La$_{0.5}$Bi$_{0.5}$LuO$_{3}$/LaScO$_{3}$ interface, strained to KTa$_{0.75}$Nb$_{0.25}$O$_{3}$ (001) by an ML model of a dielectric-dependent hybrid + SOC (remark: this method failed a lab check) -> valence band lineup (La$_{0.5}$Bi$_{0.5}$LuO$_{3}$ measured from LaScO$_{3}$) 1.00 eV
SrZr$_{0.5}$Hf$_{0.5}$O$_{3}$/Sr$_{0.5}$Pb$_{0.5}$SnO$_{3}$ interface, strained to KNbO$_{3}$ (001) by an ML model of a dielectric-dependent hybrid + SOC (remark: this method failed a lab check) -> valence band lineup (SrZr$_{0.5}$Hf$_{0.5}$O$_{3}$ measured from Sr$_{0.5}$Pb$_{0.5}$SnO$_{3}$) -0.96 eV
β-Ga2O3/β-AlGaO3 on β-Al0.5Ga1.5O3(010) by an ML model of a dielectric-dependent hybrid + SOC (remark: this method failed a lab check) -> valence band lineup (β-Ga$_{2}$O$_{3}$ measured from β-AlGaO$_{3}$) 0.00 eV
SrZr$_{0.5}$Sn$_{0.5}$O$_{3}$/Ba$_{0.5}$Ca$_{0.5}$SnO$_{3}$ interface, strained to La$_{0.5}$Y$_{0.5}$ScO$_{3}$ (001) by an ML model of a dielectric-dependent hybrid + SOC (remark: this method failed a lab check) -> valence band lineup (SrZr$_{0.5}$Sn$_{0.5}$O$_{3}$ measured from Ba$_{0.5}$Ca$_{0.5}$SnO$_{3}$) 0.06 eV
β-Al1.25Ga0.75O3/β-Al0.75Ga1.25O3 on β-AlGaO3(−201) by an ML model of a dielectric-dependent hybrid + SOC (remark: this method failed a lab check) -> valence band lineup (β-Al$_{1.25}$Ga$_{0.75}$O$_{3}$ measured from β-Al$_{0.75}$Ga$_{1.25}$O$_{3}$) -0.18 eV
NaTaO3/PbHf0.25Sn0.75O3 on K0.5Ag0.5TaO3(001) by an ML model of a dielectric-dependent hybrid + SOC (remark: this method failed a lab check) -> valence band lineup (NaTaO$_{3}$ measured from PbHf$_{0.25}$Sn$_{0.75}$O$_{3}$) -0.71 eV
β-(Al$_{0.375}$Ga$_{0.625}$)$_{2}$O$_{3}$/β-Al$_{0.25}$In$_{0.5}$Ga$_{1.25}$O$_{3}$ interface, strained to β-Al$_{0.5}$In$_{0.5}$GaO$_{3}$ (001) by an ML model of a dielectric-dependent hybrid + SOC (remark: this method failed a lab check) -> valence band lineup (β-Al$_{0.75}$Ga$_{1.25}$O$_{3}$ measured from β-Al$_{0.25}$In$_{0.5}$Ga$_{1.25}$O$_{3}$) -0.13 eV
SrHf$_{0.5}$Ti$_{0.5}$O$_{3}$/PbTiO$_{3}$ interface, strained to LaYO$_{3}$ (001) by an ML model of a dielectric-dependent hybrid + SOC (remark: this method failed a lab check) -> valence band lineup (SrHf$_{0.5}$Ti$_{0.5}$O$_{3}$ measured from PbTiO$_{3}$) -0.99 eV